Machine-learning estimates, not calculations

| Formula | Method | Remark | Ideal work of separation [J m-2] |
|---|---|---|---|
| K2SnCl6 (100) [Fm-3m] covered by B (01-12) [R-3m] | ML-estimated r2SCAN+rVV10 | - | 0.54 |
| B6As (01-12) [R-3m] covered by RuB2 (110) [Pmmn] | ML-estimated r2SCAN+rVV10 | this method failed a lab check: work of separation | 3.37 |
| La2O2Se (01-11) [P-3m1] covered by Hf3Si2 (100) [P4/mbm] | ML-estimated r2SCAN+rVV10 | this method failed a lab check: work of separation | 1.47 |
| P21/m TaS3(10-1) on Immm Nb3B4(101) | ML-estimated r2SCAN+rVV10 | - | 1.99 |